Estimated by a model fitted to DFT

estimated DFT-HSE06 gives the aluminum–bismuth complex (Al_Si–Bi_Si) in diamond cubic Si in #227 a binding energy (positive if they attract) (between neutral defects) of 1.78 eV.
estimated DFT-r2SCAN gives interstitial chromium (Crᵢ) diffusion in zinc-blende BAs in #216 (q = 0) a migration barrier of 2.21 eV.
ML-estimated DFT-HSE06 predicts that the calcium–germanium complex (Ca_Ga–Ge_Ga) in wurtzite GaN in #186 has a binding energy (positive if they attract) (Ca_Ga(-1) + Ge_Ga(+1) → Ca_Ga–Ge_Ga(0)) of 0.56 eV.
surrogate DFT-HSE06 predicts that the oxygen–hydrogen complex (O_Sb–Hᵢ) in cubic GaSb (remark: shallow levels aren't counted) has a transition level above valence band (+2/0) of 0.06 eV.
surrogate DFT-HSE06 gives P on Si's site next to Zn on Si's site in beta-Si3N4 in P63/m a binding energy (positive if they attract) (P_Si(+1) + Zn_Si(0) → P_Si–Zn_Si(+1)) of 0.44 eV.
ML-estimated DFT-HSE06 gives S on O's site next to interstitial Fe in Si2N2O in Cmc21 a binding energy (positive if they attract) (S_O(0) + Fe_i(+1) → S_O–Fe_i(+1)) of 0.3 eV.
ML-estimated DFT-HSE06 gives the titanium–nitrogen complex (Ti_Mg–Nᵢ) in magnesium oxide MgO in #225 a binding energy (positive if they attract) (Ti_Mg(+2) + N_i(0) → Ti_Mg–N_i(+2)) of 0.5 eV.
estimated DFT-HSE06 gives Al on In's site next to Na on In's site in bixbyite In2O3 in Ia-3 (remark: shallow levels aren't counted) a transition level above valence band (+1/0) of 0.62 eV.
surrogate DFT-HSE06 predicts that the titanium–potassium complex (Ti_Al–Kᵢ) in wurtzite AlN has a binding energy (positive if they attract) (Ti_Al(-1) + K_i(+1) + e⁻ → Ti_Al–K_i(-1)) of 1.2 eV.
ML-DFT-HSE06 predicts that Ag on In's site next to Zn on Ga's site in CuAu-I ordered InGaAs2 in P-4m2 (an ordered alloy) has a binding energy (positive if they attract) (Ag_In(0) + Zn_Ga(-1) → Ag_In–Zn_Ga(-1)) of 0.02 eV.
estimated DFT-HSE06 gives the sulfur–antimony complex (S_C–Sb_C) in diamond (C) a binding energy (positive if they attract) (S_C(0) + Sb_C(+1) → S_C–Sb_C(+1)) of 0.3 eV.
ML-predicted DFT-HSE06 gives the chromium–nitrogen complex (Crᵢ–Nᵢ) in monoclinic HfO₂ in #14 (remark: shallow levels aren't counted) a transition level above valence band (+6/+5) of 0.54 eV.
ML-estimated DFT-HSE06 gives the silver–fluorine complex (Ag_Si–F_C) in 4H-SiC a binding energy (positive if they attract) (Ag_Si(-2) + F_C(+1) → Ag_Si–F_C(-1)) of 3.6 eV.
ML-predicted DFT-HSE06 gives the rhenium–tin complex (Re_W–Sn_W) in 2H-WSe₂ a binding energy (positive if they attract) (Fermi level at the valence band's top) of 0.05 eV.
ML-predicted DFT-r2SCAN gives interstitial zirconium (Zrᵢ) diffusion in zinc-blende GaAs in #216 (q = +4) a migration barrier of 2.19 eV.
estimated DFT-r2SCAN gives interstitial ruthenium (Ruᵢ) diffusion in tetragonal ZrO₂ in #137 (q = 0) a migration barrier of 1.67 eV.